Neither calculated nor measured, every value below is a machine-learned model's estimate of what the named method would find. Some random noise has been added.

Turning to the Ga_Si substitutional defect placed at the V3Ge-on-Si(111) interface (remark: an idealized interface), the surrogate r2SCAN interfacial segregation energy amounts to -1.3 eV.
Turning to the cobalt interstitial at the Si(001) face beneath a layer of a-Sc0.9Hf0.1O1.55 (remark: an idealized interface; a learned potential made the glass), the surrogate r2SCAN interface segregation energy amounts to -0.2 eV.
The interface segregation energy (lowest-energy interface site minus semiconductor bulk site) for hafnium at an interstitial site at the interface of SiGe(110) with an overlayer of LaSi2 (ThSi2 type) (remark: an idealized interface), according to surrogate r2SCAN, is -2.62 eV.
Here the segregation energy per atom (most stable interface position minus a position inside the semiconductor) for substitutional antimony at the interface that Si(110) forms with IrSi (remark: an idealized interface) is given by surrogate r2SCAN as -0.81 eV.
Checked the surrogate r2SCAN bulk-to-interface segregation energy for a single iron interstitial located at the Si(001)/a-Hf2La2O7 boundary (remark: an idealized interface; a learned potential made the glass) and got -0.1 eV.
Entry for boron occupying one Ge site located at the Ge(111)/Mo3Si (A15) boundary (remark: an idealized interface): surrogate r2SCAN segregation energy = about -0.67 eV.
The short answer is that the surrogate r2SCAN segregation energy per dopant atom for the LaNi3 (relaxed from COD 1539220)/Si(111) interface with an interstitial nitrogen atom (remark: an idealized interface) is about -1.9 eV.
Modelling manganese at an interstitial site at the interface of Au (fcc) on Si(110) (remark: an idealized interface) with surrogate r2SCAN, one finds that the interfacial dopant segregation energy is -1.4 eV.
In the surrogate r2SCAN description of one scandium atom in an interstitial position where ReSi meets Si(111) (remark: an idealized interface), the interfacial dopant segregation energy is about -1.94 eV.
Within the surrogate r2SCAN approximation, the interface segregation energy (lowest-energy interface site minus semiconductor bulk site) for Be (hcp) on Si(110) with a single gold interstitial at the interface (remark: an idealized interface) takes the value -1.6 eV.
